Estimates, from a fitted model

For each compound: ML-estimated phonon thermal conductivity [W m⁻¹ K⁻¹]; ML-estimated Debye temperature θ_D [K]; ML-estimated melting point [K]; ML-estimated bulk modulus [gigapascals]; ML-estimated formation enthalpy per atom [eV per atom]
LuMoAu is 6.8, 250, 1900, 143, -0.40
Mn0.8712Mg0.0088Ni2.01Sb is 2.37, 226, 1300, 126, -0.28
SrP12Fe4 is 10.5, 654, 1500, 146, -0.53
TlAgS2 is 0.82, 169, 880, 45.5, -0.19
NbGaRu2 is 6.4, 441, 2100, 260, -0.56
P2HgN4 is 8.6, 458, 1200, 146, -0.29
RuGe0.21Sb2Te0.79 is 1.38, 252, 1200, 85, -0.29
Mn2GaAgTe4Se2 is 0.88, 181, 1000, 36.7, -0.44
Ga3Si is 4.18, 319, 500, 65, -0.05
P1.7As0.3 is 14.8, 291, 880, 27.9, -0.03
SrMg2Bi2 is 4.03, 225, 1300, 36.5, -0.68
ScAuMg is 4.11, 247, 1400, 86, -0.66
Li3CaSb2 [P-3m1] is 2.07, 309, 1300, 35.5, -0.85
RuGe0.4Sb2Te0.6 [Im-3] is 1.75, 258, 1200, 94, -0.28
As2Eu2Zn is 0.97, 248, 1600, 52, -1.16
ErPt0.8Ni0.2Sb is 2.65, 266, 1900, 120, -1.20
FeAs2O [Im-3] is 8.2, 326, 1200, 82, -0.69
AlSbSe3 is 1.14, 181, 940, 25.3, -0.62
Tl6Zn6Mo3Se4S14 is 1.14, 179, 980, 27.1, -0.66
LiIn1.7Ga0.3Se3.5 is 2.56, 208, 1100, 31.7, -0.86
Rb2InSb2 is 0.56, 136, 880, 17.2, -0.45
YbMg2P2 is 4.67, 380, 1800, 63, -1.14
Sr3In2As4 is 1.30, 237, 1500, 46.3, -0.94
Ag3SnAs7 [P2_1/m] is 0.92, 226, 850, 61, -0.02
SnAs2Se3S is 0.84, 207, 730, 30.1, -0.25
Ga4Se3 is 2.28, 254, 960, 40.5, -0.59
LuCdSb is 2.13, 210, 1500, 59, -0.63
Nd0.97Sr0.03AgMg is 1.81, 192, 1000, 50, -0.28
OsIn3 is 2.37, 264, 1300, 91, -0.09
CoSi0.89Ge0.11 [P2_13] is 7.0, 590, 1600, 202, -0.46
Sr5In2P6 is 1.92, 285, 1600, 51, -1.04
SnBi3AlTe7 is 0.497, 156, 870, 35.3, -0.31